Machine-learning estimates, not calculations

Task: estimate the ML-estimated r2SCAN+rVV10 result for the TiGe2(010) [Fddd]/TaNi2(110) [I4/mmm] interface.
Answer: ideal work of separation 3.29 J m-2

Q: What does ML-estimated r2SCAN+rVV10 give for Sb(0001) on a rock salt-structured NaCl(110) substrate (remark: this method failed a lab check: a work of adhesion's change between two substrates)?
A: The ideal work of separation is 0.25 J m-2.

Task: estimate the ML-estimated r2SCAN+rVV10 result for the Ir2Si(100) [Pnma]/ThNi2(10-10) [P6/mmm] interface.
Answer: ideal work of separation 5.37 J m-2

Q: What does ML-estimated r2SCAN+rVV10 give for P21/m HfTe3(001) on P-6m2 MoP(10-11)?
A: The ideal work of separation is 1.43 J m-2.

Task: estimate the ML-estimated r2SCAN+rVV10 result for the Nb2Se3(10-1) [P21/m]/BaHI(001) [P4/nmm] interface (remark: this method failed a lab check: work of separation).
Answer: ideal work of separation 0.26 J m-2

Q: What does ML-estimated r2SCAN+rVV10 give for the Ta2Ni(110) [I4/mcm]/GeSe(100) [Pnma] interface (remark: this method failed a lab check: work of separation)?
A: The ideal work of separation is 3.28 J m-2.

Task: estimate the ML-estimated r2SCAN+rVV10 result for the ZrMo2(111) [Fd-3m]/Ir(100) [Fm-3m] interface.
Answer: ideal work of separation 6.57 J m-2

Task: estimate the ML-estimated r2SCAN+rVV10 result for the NbC(100) [Fm-3m]/Cu2CdGeS4(010) [Pmn21] interface (remark: this method failed a lab check: work of separation).
Answer: ideal work of separation 0.91 J m-2

Q: What does ML-estimated r2SCAN+rVV10 give for the NiSi2(110) [Fm-3m]/SrCN2(01-12) [R-3m] interface (remark: this method failed a lab check: work of separation)?
A: The ideal work of separation is 0.82 J m-2.

Task: estimate the ML-estimated r2SCAN+rVV10 result for Fm-3m Au(100) on Fm-3m Co2FeGa(100).
Answer: ideal work of separation 3.6 J m-2

Task: estimate the ML-estimated r2SCAN+rVV10 result for Rh(111) on an Y-ended aluminium diboride-structured YB2(11−21) substrate (remark: this method has passed no lab check, and failed one on pairs that react).
Answer: ideal work of separation 3.52 J m-2

Q: What does ML-estimated r2SCAN+rVV10 give for the SrAg5(0001) [P6/mmm]/Hf3Al3C5(0001) [P63/mmc] interface?
A: The ideal work of separation is 2.52 J m-2.

Task: estimate the ML-estimated r2SCAN+rVV10 result for F-43m ZnS(110) on P2/c InTaO4(110).
Answer: ideal work of separation 1.23 J m-2

Task: estimate the ML-estimated r2SCAN+rVV10 result for Ag(001) on a MnP-structured PtSi(111) substrate (remark: this method has passed no lab check, and failed one on pairs that react).
Answer: ideal work of separation 2.1 J m-2

Task: estimate the ML-estimated r2SCAN+rVV10 result for P4132 Ta3Al2C(100) on Pm-3m Sc3InN(100).
Answer: ideal work of separation 3.64 J m-2

Task: estimate the ML-estimated r2SCAN+rVV10 result for the NbP(103) [I41md]/Mo(100) [Im-3m] interface.
Answer: ideal work of separation 4.27 J m-2

Task: estimate the ML-estimated r2SCAN+rVV10 result for Ni(111) on a C49-structured HfSi2(111) substrate (remark: this method has passed no lab check, and failed one on pairs that react).
Answer: ideal work of separation 4.06 J m-2

Task: estimate the ML-estimated r2SCAN+rVV10 result for the NbSe3(001) [P21/m]/Nb5Si3(100) [I4/mcm] interface.
Answer: ideal work of separation 2.68 J m-2

Q: What does ML-estimated r2SCAN+rVV10 give for the Nb3Si(100) [P42/n]/GeO2(01-11) [P3121] interface (remark: this method failed a lab check: work of separation)?
A: The ideal work of separation is 3.04 J m-2.

Task: estimate the ML-estimated r2SCAN+rVV10 result for Ba(110) on an O-ended delafossite-structured PdCoO2(0001) substrate (remark: this method has passed no lab check, and failed one on pairs that react).
Answer: ideal work of separation 4.37 J m-2

Task: estimate the ML-estimated r2SCAN+rVV10 result for the YZn(100) [Pm-3m]/Cr3Si(100) [Pm-3n] interface.
Answer: ideal work of separation 3.43 J m-2

Q: What does ML-estimated r2SCAN+rVV10 give for the KHgF3(110) [Pm-3m]/CoSb3(110) [Im-3] interface?
A: The ideal work of separation is 1.44 J m-2.

Task: estimate the ML-estimated r2SCAN+rVV10 result for Pm-3m TiIr3(110) on Pm-3m ZrRu(110).
Answer: ideal work of separation 5.28 J m-2

Q: What does ML-estimated r2SCAN+rVV10 give for the SrZrO3(001) [Pnma]/SrF2(110) [Fm-3m] interface?
A: The ideal work of separation is 0.93 J m-2.